Estimates, from a fitted model

For each compound: ML-estimated band gap [eV]; ML-estimated Hill shear modulus [gigapascals]; ML-estimated dielectric constant
K2Mg3Cr6O16, 1.4, 45.9, 9.2
K6Mg5H6O11, 5.8, 23.5, 7.6
ErH3NF3, 7.6, 25.4, 8.3
Cs4Pr9Cu3S17, 2.0, 25.7, 14.2
Yb0.2Y1.8SeO2, 3.0, 57, 14.3
Cu3Gd2(PO4)4, 3.0, 44.6, 8.7
CsAlSi2S6, 4.0, 12.7, 7.5
In1.85Ga0.15HgSe4, 1.4, 16.7, 13.2
AgBiSe0.3Te0.7O (P4/nmm, tetragonal), 0.60, 24.5, 93
La2Sc0.02V0.98CoO6, 0.30, 58, 24.3
P3SbO7, 4.5, 17.4, 8.5
RbScTe2 (R-3m), 1.7, 19.4, 13.1
Zr0.49V0.51O (Fm-3m, cubic), 0.41, 88, 17.8
BrSe8Si2Sm3, 2.1, 22.6, 14.5
InPtTe3 (P21/c, monoclinic), 0.57, 19.2, 22.1
Na0.98Ag0.02P5S8, 2.5, 9.1, 9.7
ErNd0.9B0.1V2O8, 3.5, 47.9, 11.6
Ba2CdSeO6, 3.1, 56, 15.1
Sr2EuReO6, 1.0, 57, 20.6
YAl3Co4O12, 2.1, 133, 13.8
KNa3Ta2WO10, 3.9, 35.3, 18.2
Mg6TeSe0.1S4.9, 3.9, 23.3, 8.8
CeCa2H7Pd, 1.5, 33.7, 12.4
YTi0.98Pb0.02TaO6, 3.6, 76, 28.8